Machine-learning estimates, not calculations

Task: estimate the ML-predicted r²SCAN+rVV10 result for Pm-3m PrMg(111) on Cmcm YGe(111).
Answer: W$_{sep}$ 1.8 J m-2

Task: estimate the ML-predicted r²SCAN+rVV10 result for Fd-3m YIr2(110) on Fm-3m MgS(100) (remark: this method failed a lab check: work of separation).
Answer: W$_{sep}$ 1.7 J m-2

Q: What does ML-predicted r²SCAN+rVV10 give for Zn(0001) covered by Pd$_4$S(110)?
A: The W$_{sep}$ is 3.2 J m-2.

Task: estimate the ML-predicted r²SCAN+rVV10 result for Pnma Nb2C(011) on R-3 CaSnO3(01-12) (remark: this method failed a lab check: work of separation).
Answer: W$_{sep}$ 2.1 J m-2

Task: estimate the ML-predicted r²SCAN+rVV10 result for MgO(100) covered by Ti$_3$SiC$_2$(0001) (remark: this method failed a lab check: work of separation).
Answer: W$_{sep}$ 0.9 J m-2

Task: estimate the ML-predicted r²SCAN+rVV10 result for Si(100) covered by CuBr(110).
Answer: W$_{sep}$ 1.2 J m-2

Task: estimate the ML-predicted r²SCAN+rVV10 result for Ti(0001) on NaCl(110) (rock salt structure) (remark: this method failed a lab check: a work of adhesion's change between two substrates).
Answer: W$_{sep}$ 0.9 J m-2

Q: What does ML-predicted r²SCAN+rVV10 give for Li$_3$Sb(111) covered by HfW$_2$(111) (remark: this method failed a lab check: work of separation)?
A: The W$_{sep}$ is 2 J m-2.

Q: What does ML-predicted r²SCAN+rVV10 give for P-3m1 PtSe2(0001) on Fm-3m Rb2TeCl6(111) (remark: this method failed a lab check: work of separation)?
A: The W$_{sep}$ is 0.3 J m-2.

Q: What does ML-predicted r²SCAN+rVV10 give for CaS(100) covered by ScPO$_4$(110)?
A: The W$_{sep}$ is 0.5 J m-2.

Task: estimate the ML-predicted r²SCAN+rVV10 result for TaRu(101) covered by cubic TaN(100).
Answer: W$_{sep}$ 4.1 J m-2

Q: What does ML-predicted r²SCAN+rVV10 give for Ti(0001) covered by Ru$_2$Si(001)?
A: The W$_{sep}$ is 5.4 J m-2.

Task: estimate the ML-predicted r²SCAN+rVV10 result for YZn(110) covered by Ti$_3$AlN(110).
Answer: W$_{sep}$ 3 J m-2

Q: What does ML-predicted r²SCAN+rVV10 give for Mg$_2$SiO$_4$(100) covered by Fe(110) (remark: this method failed a lab check: work of separation)?
A: The W$_{sep}$ is 0.9 J m-2.

Task: estimate the ML-predicted r²SCAN+rVV10 result for GaSe(0001) [P6$_3$/mmc] covered by IrGe$_4$(10$\bar{1}$0) (remark: this method failed a lab check: work of separation).
Answer: W$_{sep}$ 0.5 J m-2

Task: estimate the ML-predicted r²SCAN+rVV10 result for cubic CdS(110) covered by Ta(100) (remark: this method failed a lab check: work of separation).
Answer: W$_{sep}$ 2.3 J m-2

Q: What does ML-predicted r²SCAN+rVV10 give for I-42d CuInTe2(110) on Pnnm PtO2(010)?
A: The W$_{sep}$ is 1.4 J m-2.

Q: What does ML-predicted r²SCAN+rVV10 give for LiNbO$_3$(11$\bar{2}$0) covered by CaO$_2$(001)?
A: The W$_{sep}$ is 0.4 J m-2.

Q: What does ML-predicted r²SCAN+rVV10 give for NiSi$_2$(111) covered by BaNbO$_3$(111)?
A: The W$_{sep}$ is 2.7 J m-2.

Task: estimate the ML-predicted r²SCAN+rVV10 result for ZrTe$_3$(10$\bar{1}$) covered by TbMg(110).
Answer: W$_{sep}$ 1.9 J m-2

Q: What does ML-predicted r²SCAN+rVV10 give for TaRu(101) covered by PdSb$_2$(110)?
A: The W$_{sep}$ is 2.9 J m-2.

Task: estimate the ML-predicted r²SCAN+rVV10 result for MoSi$_2$(001) covered by NiSi$_2$(111).
Answer: W$_{sep}$ 2.5 J m-2

Task: estimate the ML-predicted r²SCAN+rVV10 result for Sc$_2$Si$_2$O$_7$(110) covered by Mg(10$\bar{1}$0) (remark: this method failed a lab check: work of separation).
Answer: W$_{sep}$ 0.8 J m-2

Q: What does ML-predicted r²SCAN+rVV10 give for rhombohedral InSe(0001) covered by PbF$_2$(111)?
A: The W$_{sep}$ is 0.3 J m-2.